{"compound": "Mo(111) contact to monolayer MoTe2", "method": "ML-r2SCAN+rVV10", "work per unit area to rigidly separate the interface [J/m2]": 1.7}
{"compound": "PtTe2 contact to monolayer h-BN", "method": "ML-r2SCAN+rVV10", "work per unit area to rigidly separate the interface [J/m2]": 0.3}
{"compound": "monolayer MoSSe (Se side down) on Cd(10-10)", "method": "ML-r2SCAN+rVV10", "work per unit area to rigidly separate the interface [J/m2]": 0.4}
{"compound": "Rh(111) contact to monolayer PdSe2", "method": "ML-r2SCAN+rVV10", "work per unit area to rigidly separate the interface [J/m2]": 2.7}
{"compound": "Cd(10-10) contact to monolayer α-In2Se3 (tetrahedral In down)", "method": "ML-r2SCAN+rVV10", "work per unit area to rigidly separate the interface [J/m2]": 0.3}
{"compound": "Rh(111) contact to monolayer MoSSe (S side down)", "method": "ML-r2SCAN+rVV10", "work per unit area to rigidly separate the interface [J/m2]": 1.6}
{"compound": "monolayer WS2 on Ni(110)", "method": "ML-r2SCAN+rVV10", "work per unit area to rigidly separate the interface [J/m2]": 1.5}
{"compound": "TiSe2 contact to monolayer WSe2", "method": "ML-r2SCAN+rVV10", "work per unit area to rigidly separate the interface [J/m2]": 0.3}
{"compound": "Pb(110) contact to monolayer SnS2", "method": "ML-r2SCAN+rVV10", "work per unit area to rigidly separate the interface [J/m2]": 0.5}
{"compound": "NbSe2 contact to monolayer MoSi2N4", "method": "ML-r2SCAN+rVV10", "work per unit area to rigidly separate the interface [J/m2]": 0.3}
{"compound": "Td-WTe2 contact to monolayer MoSe2", "method": "ML-r2SCAN+rVV10", "work per unit area to rigidly separate the interface [J/m2]": 0.3}
{"compound": "monolayer InSe on Rh(100)", "method": "ML-r2SCAN+rVV10", "work per unit area to rigidly separate the interface [J/m2]": 1.9}
{"compound": "AuAl2(111) contact to monolayer BiOI", "method": "ML-r2SCAN+rVV10", "work per unit area to rigidly separate the interface [J/m2]": 0.3}
{"compound": "Td-MoTe2 contact to monolayer WSi2N4", "method": "ML-r2SCAN+rVV10", "work per unit area to rigidly separate the interface [J/m2]": 0.3}
{"compound": "NiTe2 contact to monolayer GaTe", "method": "ML-r2SCAN+rVV10", "work per unit area to rigidly separate the interface [J/m2]": 0.3}
{"compound": "Nb2CS2 contact to monolayer h-BN", "method": "ML-r2SCAN+rVV10", "work per unit area to rigidly separate the interface [J/m2]": 0.3}
{"compound": "monolayer MoSe2 on Ti2CCl2", "method": "ML-r2SCAN+rVV10", "work per unit area to rigidly separate the interface [J/m2]": 0.3}
{"compound": "MoSi2(110) contact to monolayer SnO", "method": "ML-r2SCAN+rVV10", "work per unit area to rigidly separate the interface [J/m2]": 1.3}
{"compound": "Ag(100) contact to monolayer WSi2N4", "method": "ML-r2SCAN+rVV10", "work per unit area to rigidly separate the interface [J/m2]": 0.4}
{"compound": "monolayer phosphorene on Sb(0001)", "method": "ML-r2SCAN+rVV10", "work per unit area to rigidly separate the interface [J/m2]": 0.3}
{"compound": "1T-TaSe2 contact to monolayer MoTe2", "method": "ML-r2SCAN+rVV10", "work per unit area to rigidly separate the interface [J/m2]": 0.3}
{"compound": "monolayer GaTe on TaSe2", "method": "ML-r2SCAN+rVV10", "work per unit area to rigidly separate the interface [J/m2]": 0.3}
{"compound": "TiS2 contact to monolayer SnO", "method": "ML-r2SCAN+rVV10", "work per unit area to rigidly separate the interface [J/m2]": 0.2}
{"compound": "Fe(110) contact to monolayer WSi2N4", "method": "ML-r2SCAN+rVV10", "work per unit area to rigidly separate the interface [J/m2]": 0.4}